ML-r²SCAN+rVV10 gives amorphous 50.8SnO2–30.7ZnO–12.7SiO2–5.8Ga2O3 (mol%) (remark: a learned potential made the glass) a density (d) of 5.73 g/cm3.
ML-r²SCAN+rVV10 gives amorphous Si70Ba22Ca8 oxynitride with 14% N (remark: a learned potential made the glass) a density (d) of 3.38 g/cm3.
ML-r²SCAN+rVV10 predicts that amorphous 73.7HfO2–17B2O3–9.4CaO (mol%) (remark: a learned potential made the glass) has a density (d) of 7.24 g/cm3.
ML-r²SCAN+rVV10 gives a-YO0.333N0.778 (remark: a learned potential made the glass) a density (d) of 4.99 g/cm3.
ML-r²SCAN+rVV10 predicts that amorphous 45.3ZrO2–16.3La2O3–23.3HfO2–15.1SiO2 (mol%) (remark: a learned potential made the glass) has a density (d) of 6.13 g/cm3.
ML-r²SCAN+rVV10 predicts that a-Ti0.49Hf0.41B0.1O0.743N0.805 (remark: a learned potential made the glass) has a density (d) of 6.71 g/cm3.
ML-DFT (r2SCAN) gives amorphous Fe77Mg6W11P6 (remark: a learned potential made the glass) a density (d) of 8.68 g/cm3.
ML-r²SCAN+rVV10 predicts that a-Sb29Ge9As62 (remark: a learned potential made the glass) has a density (d) of 5.40 g/cm3.
ML-r²SCAN+rVV10 predicts that a-Ti0.49La0.34Hf0.17O1.423N0.271 (remark: a learned potential made the glass) has a density (d) of 5.89 g/cm3.
ML-DFT (r2SCAN) gives amorphous Ta43B27Cu24Ni6 alloy (remark: a learned potential made the glass) a density (d) of 12.87 g/cm3.
ML-r²SCAN+rVV10 predicts that a-Si0.9Zr0.1O0.615N0.923 (remark: a learned potential made the glass) has a density (d) of 3.12 g/cm3.
ML-DFT (r2SCAN) predicts that amorphous Mn70Si21B9 alloy (remark: a learned potential made the glass) has a density (d) of 5.67 g/cm3.